Machine-learning estimates, not calculations

formula & method & remark & work of separation [J/m^2] \\
\hline
Y3Ge5 (010) deposited on Ag3AsSe3 (11-20) & surrogate r2SCAN+rVV10 & this method failed a lab check: work of separation & 1.4 \\
Mo3B2 (100) deposited on CaH2 (011) & surrogate r2SCAN+rVV10 & this method failed a lab check: work of separation & 2.6 \\
R-3m Bi2Te3(0001) on P4/nmm BiOF(001) & surrogate r2SCAN+rVV10 & - & 0.3 \\
Fm-3m BaTe(100) on Pa-3 SrN2O6(100) & surrogate r2SCAN+rVV10 & - & 0.3 \\
BaTe (100) deposited on tetragonal HfO2 (100) & surrogate r2SCAN+rVV10 & - & 0.6 \\
Pd4Se (100) deposited on Ag2O3 (010) & surrogate r2SCAN+rVV10 & this method failed a lab check: work of separation & 3.2 \\
Er (10-10) deposited on SrSiO3 (11-1) & surrogate r2SCAN+rVV10 & this method failed a lab check: work of separation & 1.4 \\
Fm-3m LaH2(111) on I41/amd ScVO4(100) & surrogate r2SCAN+rVV10 & this method failed a lab check: work of separation & 1.8 \\
YPt3 (110) deposited on NiS (11-20) & surrogate r2SCAN+rVV10 & - & 2.3 \\
Ni3B (010) deposited on CaMg2As2 (10-11) & surrogate r2SCAN+rVV10 & this method failed a lab check: work of separation & 2.3 \\
HfMo2 (100) deposited on NbSb2 (20-1) & surrogate r2SCAN+rVV10 & - & 3.1 \\
TaNi2 (001) deposited on Sc2C (01-11) & surrogate r2SCAN+rVV10 & - & 3.7 \\
CdBr2 (0001) deposited on FeAs2 (001) & surrogate r2SCAN+rVV10 & - & 0.4 \\
P4/mmm PdHg(101) on P63/mmc Ru(10-11) & surrogate r2SCAN+rVV10 & - & 3.3 \\
R3m Sb2TeSe2(0001) on P42/nmc HfO2(101) & surrogate r2SCAN+rVV10 & - & 0.3 \\
Im-3m Na(100) on P63/mcm Y5Ge3(10-10) & surrogate r2SCAN+rVV10 & - & 0.8 \\
Pb (001)/Ti-terminated TiB2 (0001) & surrogate r2SCAN+rVV10 & this method has passed no lab check, and failed one on pairs that react & 2.7 \\
Ca (111)/TaN-terminated tungsten carbide-structured TaN (10−11) & surrogate r2SCAN+rVV10 & this method has passed no lab check, and failed one on pairs that react & 2.7 \\
CrB4 (101) deposited on CoSi2 (110) & surrogate r2SCAN+rVV10 & - & 3.4 \\
Fm-3m Fe3Al(100) on Im-3m Ir3Ge7(100) & surrogate r2SCAN+rVV10 & - & 3.3 \\
TiRe (110) deposited on TiS3 (001) & surrogate r2SCAN+rVV10 & this method failed a lab check: work of separation & 3.7 \\
TbZn (100) deposited on ThRh3 (111) & surrogate r2SCAN+rVV10 & - & 3.6 \\
Na4OI2 (001) deposited on HfSiO4 (110) & surrogate r2SCAN+rVV10 & - & 0.3 \\
P4/nmm ZrS(001) on Pm-3m KZnF3(110) & surrogate r2SCAN+rVV10 & this method failed a lab check: work of separation & 0.8 \\
I-42d CaGeN2(110) on Pnma MoO3(100) & surrogate r2SCAN+rVV10 & - & 0.8 \\
P42/mnm MoO2(100) on Pm-3m LaZn(110) & surrogate r2SCAN+rVV10 & - & 2.2 \\
Al (001)/RuO2 (101) & surrogate r2SCAN+rVV10 & this method has passed no lab check, and failed one on pairs that react & 4.2 \\
I41/amd Mo2N(100) on P-62m SrAs(10-10) & surrogate r2SCAN+rVV10 & this method failed a lab check: work of separation & 2.1 \\
HfMo2 (111) deposited on Ho (10-10) & surrogate r2SCAN+rVV10 & - & 3.8 \\
Pnma SrZnO2(100) on Fm-3m CdF2(111) & surrogate r2SCAN+rVV10 & - & 0.8 \\
ZrTe3 (10-1) deposited on ZnSnP2 (110) & surrogate r2SCAN+rVV10 & this method failed a lab check: work of separation & 0.7 \\
Cu2HgSiSe4 (010) deposited on Cs2HgO2 (101) & surrogate r2SCAN+rVV10 & - & 0.2 \\